Surrogate-model predictions for real and hypothetical materials (not calculations):

formula	method	remark	Φm,eff [eV]
largely disordered Zn₃Pt/amorphous alumina interface	ML-r2SCAN	a learned potential made the glass; this method failed a lab check	4.14
Ir₃In/amorphous alumina interface	ML-r2SCAN	a learned potential made the glass; this method failed a lab check	4.41